* P63mc ZnO(0001)B on P21/c La2Si2O7(011): ML-r2SCAN+rVV10 interface dipole 2.1 eV
* Pmc2₁ ScAlN₂(010) [wurtzite (10-10)] grown on R-3c LaAlO₃(01-12), coincidence cell 3: ML-r2SCAN+rVV10 interface dipole 0.6 eV
* Fm-3m KH(110) grown on R3m MoS₂(0001): ML-r2SCAN+rVV10 interface dipole -1.0 eV
* Fm-3m RbBr(100) grown on P4₂/nmc ZrO₂(001): ML-r2SCAN+rVV10 interface dipole -1.3 eV
* Fm-3m Rh(110) grown on I-42d CuInSe₂(110): ML-r2SCAN+rVV10 interface dipole -0.1 eV
* I4/mmm Bi2O2Se(112) on Pnma Ca2Si(011): ML-r2SCAN+rVV10 interface dipole 1.3 eV
* P-3m1 Sb₂Te(0001) grown on P6₃/mmc YSF(0001): ML-r2SCAN+rVV10 interface dipole -0.6 eV
* Fm-3m SrS(100) grown on P2₁/c Sr₂B₂O₅(001): ML-r2SCAN+rVV10 interface dipole 0.6 eV
* C2/c Ta₂O₅(110) grown on P6₃mc GaN(11-20): ML-r2SCAN+rVV10 interface dipole -0.5 eV
* P-3m1 MgI2(0001) on P-3m1 La2O3(0001): ML-r2SCAN+rVV10 interface dipole -0.3 eV
* Pnma GeSe(100) on Fm-3m HoN(100): ML-r2SCAN+rVV10 interface dipole 1.2 eV
* Fm-3m Mg₂Si(111) grown on Pnma PbBr₂(001): ML-r2SCAN+rVV10 interface dipole -0.5 eV
* Pm-3m MgAu(110) grown on Cmc2₁ K₂S₃(110), coincidence cell 2: ML-r2SCAN+rVV10 interface dipole 1.0 eV
* P2₁/m V₂O₅(001) grown on Fm-3m LuN(100), coincidence cell 2: ML-r2SCAN+rVV10 interface dipole 3.5 eV
* R3m GeTe(11-20) grown on C2/m ZnV₂O₆(001), coincidence cell 2: ML-r2SCAN+rVV10 interface dipole -0.1 eV
* Pnma Rb2ZnCl4(001) on I-42m Zr3GeO8(101): ML-r2SCAN+rVV10 interface dipole -0.6 eV